Estimates, from a fitted model

For each compound: ML-estimated energy gap [eV]; ML-estimated polycrystalline Young's modulus [gigapascals]; ML-estimated volume per atom V₀ [Å³ per atom]
RbAlTe2: 2.6 23 36.0
Na4Mg5Hg6Te4Se9: 1.5 33 27.9
Cu$_{2}$ZnSn$_{0.06}$Ge$_{0.94}$S$_{4}$: 2.1 90 18.84
Ga4 Lu2 O5 Te4: 1.4 65 19.71
K2Ho2Sb2S4O19: 4.6 58 14.09
Ca1 Hf3 N6 Zr1: 2.0 320 12.57
Ga2AgCl5S: 3.9 19 26.1
Imm2 Cu$_{2}$Ge$_{0.95}$Sn$_{0.05}$Se$_{3}$: 0.9 63 21.7